Estimates, from a fitted model

# ML-estimated electronic permittivity; ML-estimated volume per atom [Å³ per atom]; ML-estimated formation enthalpy per atom [eV/atom]; ML-estimated band gap [electronvolts]
Pb$_{0.26}$Sn$_{0.74}$Se | 26.1, 27.4, -0.45, 0.39
Cr$_{3}$RbS$_{5}$ | 7.8, 19.26, -1.0, 1.23
BGaNi$_{2}$S$_{5}$ | 7.6, 16.62, -0.63, 1.28
CuSbTe2 (I-42d) | 20.2, 27.9, -0.13, 0.56
Br$_{0.3}$Ir$_{2.7}$Se$_{8}$ | 13.6, 20.4, -0.39, 0.71
H$_{2}$NiO$_{4}$Pd | 5.4, 8.68, -1.0, 1.77
O$_{14}$Sn$_{7}$W$_{2}$ | 5.3, 16.90, -1.7, 2.52
GdLaO$_{3}$ | 4.35, 15.52, -3.8, 5.60
Ti2Fe0.32S3.99O0.01 | 15.1, 18.34, -1.4, 0.28
S$_{8}$SiV$_{4}$ | 11.3, 17.25, -1.1, 0.47
Ba$_{2}$Cd$_{0.08}$Mg$_{1.92}$Fe$_{12}$O$_{22}$ | 4.67, 12.57, -2.0, 2.04
Ge2OSb2Te4 | 29.4, 27.0, -0.36, 0.67
SmGaO3 | 4.16, 11.34, -3.1, 4.94
Bi$_{0.13}$Y$_{0.87}$PO$_{4}$ (I4$_{1}$/amd, No. 141) | 3.16, 12.56, -3.2, 6.15
K$_{0.4}$Li$_{1.56}$S | 3.55, 18.54, -1.5, 4.06
La$_{0.98}$Ce$_{0.02}$N$_{0.94}$ | 10.3, 18.39, -1.6, 1.35